Compound  Symmetry  Functional  ΔE_f [eV/atom]
SrCrF6  C2/m  ML-r²SCAN+U  -3.29